Machine-learning estimates, not calculations

{"compound": "zinc-blende GaP", "system": "Be replacing a Ga atom next to substitutional C on the P sublattice", "method": "ML-estimated HSE06", "remark": "shallow levels aren't counted", "0/-1 charge-state transition energy above the VBM [eV]": 0.04}
{"compound": "bulk hexagonal BN", "system": "Cl-on-N substitution immediately neighbouring K at a site normally held by B", "method": "surrogate HSE06", "remark": "shallow levels aren't counted", "-1/-2 level relative to the VBM [eV]": 5.22}
{"compound": "diamond cubic Si", "system": "nearest-neighbour pair of one N atom in an interstitial position and the Be_i defect", "method": "ML-HSE06", "remark": "shallow levels aren't counted", "transition level above valence band (+1/-1) [eV]": 1.03}
{"compound": "α-Al2O3", "space_group": "R-3c", "system": "Ca on Al's site next to P on Al's site", "method": "estimated HSE06", "remark": "shallow levels aren't counted", "ε(-1/-3) − E_V [eV]": 6.46}
{"compound": "rutile TiO2", "system": "nearest-neighbour configuration of the F_i defect and a single Se atom replacing O", "method": "estimated HSE06", "remark": "shallow levels aren't counted", "transition level above valence band (+3/+1) [eV]": 0.89}
{"compound": "monoclinic HfO2", "space_group": "P21/c", "system": "extra, interstitial beryllium atom beside silver in place of one hafnium atom", "method": "ML-HSE06", "remark": "shallow levels aren't counted", "ε(+2/+1) referenced to the valence band edge [eV]": 0.28}
{"compound": "cubic Sc2O3", "space_group": "Ia-3", "system": "complex of C on the O site and a V_Sc vacancy", "method": "estimated HSE06", "remark": "shallow levels aren't counted", "transition level above valence band (+5/+3) [eV]": 1.5}
{"compound": "diamond-cubic Ge", "space_group": "Fd-3m", "system": "N_Ge-Na_Ge pair", "method": "surrogate HSE06", "remark": "shallow levels aren't counted", "0/-1 charge-state transition energy above the VBM [eV]": 0.26}
{"compound": "2H-MoS2", "space_group": "P63/mmc", "system": "In_Mo-Zn_Mo pair", "method": "ML-estimated HSE06", "remark": "shallow levels aren't counted", "-2/-3 level, VBM-referenced [eV]": 1.02}
{"compound": "zinc-blende InP", "system": "Al on the In site next to interstitial Fe", "method": "ML-estimated HSE06", "remark": "shallow levels aren't counted", "+2/+1 charge-state transition energy above the VBM [eV]": 0.22}
{"compound": "diamond (C)", "system": "complex of a Be atom at an interstitial site and an extra, interstitial Fe atom", "method": "surrogate HSE06", "remark": "shallow levels aren't counted", "+2/+1 level relative to the VBM [eV]": 1.77}
{"compound": "monoclinic ZrO2", "space_group": "P21/c", "system": "Ba_Zr-Hf_Zr complex", "method": "ML-HSE06", "remark": "shallow levels aren't counted", "transition level above valence band (0/-2) [eV]": 1.59}
{"compound": "Hf0.5Zr0.5O2 in hafnia's polar orthorhombic form, with Hf and Zr in alternate (001) planes", "system": "beryllium at a hafnium site paired with a La_Hf substitution", "method": "estimated HSE06", "remark": "shallow levels aren't counted", "+1/0 ionization level above the VBM [eV]": 0.76}
{"compound": "bixbyite In2O3", "system": "complex of Cl substituting for O and Sb on the In site", "method": "ML-estimated HSE06", "remark": "shallow levels aren't counted", "transition level for +3/+2 relative to the VBM [eV]": 2.46}
{"compound": "zinc-blende ZnS", "system": "nearest-neighbor pair of a Li interstitial and an extra, interstitial Li atom", "method": "ML-predicted HSE06", "remark": "shallow levels aren't counted", "transition level above valence band (+2/0) [eV]": 2.47}
{"compound": "zinc-blende ZnTe", "system": "Se substituting for Te next to Zn in place of one Te atom", "method": "ML-HSE06", "remark": "shallow levels aren't counted", "ε(+2/+1) referenced to the valence band edge [eV]": 0.93}